Estimates from a network trained on simulations.

non-crystalline Ti14.9Al12.8Hf7.8O64.5 was studied in ML-r²SCAN+rVV10 (remark: a learned potential made the glass), where its density equals 5.15 g/cm³.